Learned estimates of DFT results for known or invented materials (not first-principles results):

Task: estimate the ML-r²SCAN+rVV10 result for Na6Li3Al2CoH18 [Fm-3m].
Answer: incompressibility 37 GPa

Q: What does ML-r2SCAN meta-GGA give for crystalline TaN on amorphous SiO2 (remark: a learned potential made the glass)?
A: The work of separation W_sep without relaxation is 0.6 J/m^2.